Crystal  Space group  System  Functional  Remark  Ionization potential (IP) [eV]
K2SnCl2F4  I4/mmm  (001) surface, from the bulk band edges  ML-hybrid DFT (HSE06)  -  8.5
orthorhombic Ni₅O₈Rh₂  Immm, No. 71  (112) face, from the bulk band edges  ML-hybrid DFT (HSE06)  -  5.5
tetragonal GdLiO₂  I4₁/amd, No. 141  (101) face, from the bulk band edges  ML-DFT (r2SCAN)  -  5.2
rhombohedral Ac₄Be₃O₉  R3, No. 146  (101̄4) face, from the bulk band edges  ML-hybrid DFT (HSE06)  -  5.5
monoclinic B₂Cs₂NpO₇  C2/c, No. 15  (001) face, from the bulk band edges  ML-DFT (r2SCAN)  -  4.6
trigonal InO₆TeY  P3̄1c, No. 163  (101̄2) face, from the bulk band edges  ML-DFT (r2SCAN)  -  7.7
orthorhombic AgLiS₄Sc₂  Imma, No. 74  (010) face, from the bulk band edges  ML-r2SCAN+rVV10  -  5.4
Cu2V2S7  Fdd2  (010) surface, from the bulk band edges  ML-DFT (r2SCAN)  -  6.1
tetragonal Ba₂Fe₃O₈Sm  P4/mmm, No. 123  (103) face, from the bulk band edges  ML-r2SCAN+U  4f levels left out  4.7
rhombohedral Mg₂PSe  R3m, No. 160  (112̄0) face, from the bulk band edges  ML-hybrid DFT (HSE06)  -  4.6
monoclinic O₅SiSm₂  C2/c, No. 15  (100) face, from the bulk band edges  ML-DFT (r2SCAN)  4f levels left out  6.0
orthorhombic Br₂C₃Ca₃  Cmcm, No. 63  (001) face, from the bulk band edges  ML-DFT (r2SCAN)  -  4.5
trigonal OSrTeZn  P3m1, No. 156  (112̄0) face, from the bulk band edges  ML-DFT (r2SCAN)  -  4.5
trigonal CaMg₂S₃  P3̄m1, No. 164  (101̄0) face, from the bulk band edges  ML-hybrid DFT (HSE06)  -  6.5
rhombohedral Ba₂HSb  R3̄m, No. 166  (101̄4) face, from the bulk band edges  ML-hybrid DFT (HSE06)  -  3.5
Ga3VO6  Ia-3  (111) surface, from the bulk band edges  ML-r2SCAN+U  -  5.8